Properties predicted by machine learning for known or invented materials (not simulated directly):

[ML-DFT (r2SCAN)] PtSc on amorphous HfO2 (remark: a learned potential made the glass; this method failed a lab check): effective work function = 3.55 eV
[ML-DFT (r2SCAN)] Hf2MgV3In3Cu3 in P-6m2, No. 187: plasma frequency = 1.89 eV
[ML-DFT (r2SCAN)] Fe4NiSi in P4/mcc, No. 124: plasma frequency = 4.43 eV
[ML-r2SCAN+U+rVV10] CuNiVBr6 in C2: CBM effective mass = 5.0 m₀
[ML-r2SCAN+U] Sr2LuWO6 in C2/m, No. 12: CBM effective mass = 0.96 m₀
[ML-DFT (r2SCAN)] MgSO4 in I4_1/a, No. 88, 300 K: κ_lat without phonon-isotope scattering = 2.77 W/mK
[ML-DFT (r2SCAN)] SrCr3Si in P2_1/m, No. 11, (001) slab: vacuum work function = 2.52 eV
[ML-DFT (r2SCAN)] FePtSi in Pnma: resistivity ρ at 300 K = 49 uOhm cm
[ML-r2SCAN+U] Nd2TaMnO6 in P2_1/c, No. 14, 300 K: κ_lat without phonon-isotope scattering = 3.7 W/mK
[ML-r2SCAN+rVV10 with HSE06 band edges] cubic AlP(100) contacted by tetragonal TiAl3(112) (remark: this method failed a lab check): n-type barrier height = 0.92 eV
[ML-DFT (r2SCAN)] KAgSc2O4 in P-3m1, No. 164: ε(0) = 13.0
[ML-RPBE] ScCoZr2 in Fm-3m, (110) surface: RPBE adsorption energy of S = -3.43 eV
[ML-r2SCAN+rVV10] CsTb6CI12 in R-3, No. 148: E_form = -1.50 eV per atom
[ML-r2SCAN+rVV10] amorphous Ge12As27Se61 (at.%) (remark: a learned potential made the glass): formation energy per atom (E_form) = -0.09 eV per atom
[an ML model of a dielectric-dependent hybrid + spin-orbit coupling] Sr0.5Ca0.5TiO3/La0.5Bi0.5Al0.25Sc0.75O3 on Sr0.5Ca0.5HfO3(001) (remark: this method failed a lab check): valence band step from La0.5Bi0.5Al0.25Sc0.75O3 to Sr0.5Ca0.5TiO3 = -0.42 eV
[ML-DFT (r2SCAN)] largely disordered TlZn on amorphous Al2O3 (remark: a learned potential made the glass): unrelaxed work of adhesion = 0.49 J/m^2
[ML-HSE06 + spin-orbit coupling] In0.3125Al0.6875P/AlP0.625Sb0.375 interface, pseudomorphic on GaAs(001) (remark: this method failed a lab check): conduction band step from In0.3125Al0.6875P to AlP0.625Sb0.375 = 0.03 eV
[ML-DFT (r2SCAN)] Ti4MgZn in P4/nmm, No. 129: plasma frequency = 2.90 eV
[ML-r2SCAN+rVV10] Na5Ga2BrCl12 in P-1: E_form = -1.62 eV per atom
[ML-DFT (r2SCAN)] amorphous Ni36Ti33B31 (remark: a learned potential made the glass): formation energy per atom (E_form) = -0.41 eV per atom
[ML-DFT (r2SCAN)] V5TaC6 in C2/m, No. 12, (10-1) slab: vacuum work function = 4.01 eV
[ML-r2SCAN+rVV10 with HSE06 band edges] Na3MgIn4Cl9 in R-3m, No. 166, chlorine vacancy defect (remark: further charges may be stable): (0/-1) charge transition level above the VBM = 2.48 eV
[ML-DFT (r2SCAN)] Zn5Pd4Si6 in Immm, No. 71 (remark: without LO-TO splitting): highest optical phonon frequency at Γ = 398 cm-1
[ML-DFT (r2SCAN)] ScCZn in Imma, No. 74, (011) slab: vacuum work function = 3.26 eV